ML-r2SCAN predicts that Ba2Y2S5 (Cmcm) has an isotopically pure average lattice thermal conductivity at room temperature (r2SCAN, BTE) of 2.23 W/m·K.
ML-r2SCAN gives Ag3PtF7 (No. 8) (temperature: 300) an isotopically pure average lattice thermal conductivity at room temperature (r2SCAN, BTE) of 0.50 W/m·K.
ML-r2SCAN+rVV10 gives KMgSb (No. 129) (for T = 300 K) a lattice contribution to thermal conductivity in the isotopically pure limit of 4.1 W/m·K.
ML-r2SCAN predicts that Sr4Mg3ZnTe4O4 (P-1) (temperature: 300) has an isotopically pure average lattice thermal conductivity at room temperature (r2SCAN, BTE) of 1.85 W/m·K.
ML-r2SCAN predicts that Sr3Ga4O9 (No. 2) (temperature: 300) has an isotopically pure average lattice thermal conductivity at room temperature (r2SCAN, BTE) of 2.10 W/m·K.
ML-r2SCAN gives KNaY2As2P2O14 (No. 160) (for T = 300 K) a lattice contribution to thermal conductivity in the isotopically pure limit of 1.00 W/m·K.
ML-r2SCAN+rVV10 predicts that Sc4BN5 (No. 40) (for T = 300 K) has a lattice contribution to thermal conductivity in the isotopically pure limit of 10.5 W/m·K.
ML-r2SCAN predicts that CaZn2As2 (No. 57) (for T = 300 K) has a lattice contribution to thermal conductivity in the isotopically pure limit of 2.60 W/m·K.